Neural-network predictions (not simulated directly)

Cs2Ba3V2O7Cl4 (C2/m) by ML-r2SCAN (remark: without LO-TO splitting) -> highest phonon wavenumber at q = 0 (without LO–TO splitting) 935 cm⁻¹
TmHO (F-43m) by ML-r2SCAN (remark: without LO-TO splitting) -> highest phonon wavenumber at q = 0 (without LO–TO splitting) 1131 cm⁻¹